# Estimates from a network trained on simulations for real and hypothetical materials

formula	space group	case	functional	remark	(0/−) charge transition level above the VBM [eV]
monoclinic SnCl4·8H2O	C2/c	point defect Nb_{H}	ML-DD-RSH-CAM	further charges may be stable	5.94
AgScP2Se6	P-31c	Cl on Se's site	ML-HSE06	further charges may be stable	0.98
cubic Na2Se	Fm-3m	point defect N_{Se}	ML-r2SCAN+rVV10 with HSE06 band edges	further charges may be stable	2.45
rhombohedral ordered Mg0.2Cd0.8S	R3m	point defect Ni_{Cd}	ML-r2SCAN+rVV10 with HSE06 band edges	further charges may be stable	2.28
triclinic ordered Hf0.75Zr0.25O2	P1	point defect Nb_{Hf}	ML-r2SCAN with HSE06 band edges	further charges may be stable	4.22
tetragonal Ca2GeMg2Si	P4mm	point defect Ni_{Mg}	ML-r2SCAN with HSE06 band edges	further charges may be stable	0.06
hexagonal MoS2	P63/mmc	point defect N_{S}	ML-r²SCAN	further charges may be stable	0.17
triclinic MgNa3O5Ta	P-1	point defect Ca_{Na}	ML-r2SCAN with HSE06 band edges	further charges may be stable	5.47